Output of a DFT surrogate for possibly hypothetical materials (not first-principles results).

With ML-r²SCAN+rVV10, we obtain for Tl2US4 (space group Pbam, orthorhombic) an electron band mass of 5.5 m_0.
With ML-DFT (r2SCAN), we obtain for Sr6Be7BO19 (space group P-1, triclinic) an electron band mass of 7.8 m_0.
With ML-DFT (r2SCAN), we obtain for SrTeO4 (space group Pbcm) an electron band mass of 0.53 m_0.
With ML-r²SCAN+rVV10, we obtain for Cs5O6At (space group C2/m, monoclinic) an electron band mass of 0.83 m_0.
Calculations on Mg8Ta8Sb7AsO48 (space group P-31c, trigonal) with ML-DFT (r2SCAN) yield an electron band mass of 0.98 m_0.
With ML-DFT (r2SCAN), we obtain for AgZn2TlS4 (space group I-42m, tetragonal) an electron band mass of 0.154 m_0.
Calculations on LiBiO2 (space group Pbcm, orthorhombic) with ML-DFT (r2SCAN) yield an electron band mass of 0.50 m_0.
With ML-DFT (r2SCAN), we obtain for V2ZnAs2O10 (space group P4/ncc, tetragonal) an electron band mass of 8.6 m_0.
With ML-DFT (r2SCAN), we obtain for Mn3OF5 (space group C2/m, monoclinic) an electron band mass of 3.4 m_0.
Calculations on K4SeO5 (space group I4, tetragonal) with ML-r²SCAN, without spin-orbit coupling, over all directions yield an electron band mass of 0.61 m_0.
Calculations on Bi2CuTaO6 (space group P21/c) with ML-DFT (r2SCAN) yield an electron band mass of 0.69 m_0.
Calculations on MgCa2S3 (space group P-3m1) with ML-r²SCAN+rVV10 yield an electron band mass of 0.47 m_0.